ML estimates for materials that may not exist (not calculations):

According to ML-r2SCAN+rVV10 with HSE06 band edges, the BaMg2P2(0001) [P-3m1]/WSe2(0001) [P6_3/mmc] interface has a hole barrier from the film into the substrate of 0.65 eV.
According to ML-r2SCAN+rVV10 with HSE06 band edges, the LaYO3(001) [Pnma]/PbClF(001) [P4/nmm] interface has a hole barrier from the film into the substrate of 0.45 eV.